Surrogate-model predictions

A complex of substitutional Si on the Ge sublattice and a Be_i interstitial in germanium was studied in surrogate HSE06, where its binding energy (positive if they attract) (between neutral defects) equals 0.26 eV.